Surrogate-model predictions

compound; space group; system; method; migration barrier [eV]
SiC; P63mc; Ni migration by the vacancy mechanism, 4H, on C's site, paired with a vacancy of C, charge 0; estimated hybrid DFT (HSE06); 4.38
GaP; F-43m; Ru migration by the interstitial mechanism, zinc-blende, charge 0; ML-predicted hybrid DFT (HSE06); 1.03
Al2O3; C2/m; Pd diffusing interstitially, θ-phase, q=+1; ML-predicted DFT (r2SCAN); 0.33
SnO; P4/nmm; vanadium migration by the interstitial mechanism, tetragonal, charge +1; ML-DFT (r2SCAN); 1.01
BeO; P63mc; diffusion of Be-site Re via Be vacancies, wurtzite, q=-1; ML-DFT (r2SCAN); 3.02